# Learned estimates of DFT results for real and hypothetical materials

| Formula | Space group | Functional | Result |
|---|---|---|---|
| Ac3SiSe2 | C2/c | ML-DFT (r2SCAN) | formation energy per atom -1.74 eV atom⁻¹ |
| CuZn (110)/monolayer Bi2Se3 contact | - | ML-r2SCAN+rVV10 | work per unit area to rigidly separate the interface 1.03 J/m² |